C10H7IClNS (P-1) by ML-r²SCAN+rVV10 => splitting of the top two valence bands 0.025 eV
WCr2O8 (C2/m) by ML-r²SCAN+U+rVV10 shifted to the HSE06 gap => ideal solar cell efficiency for a 0.5 μm thick absorber with direct absorption only 21.5 %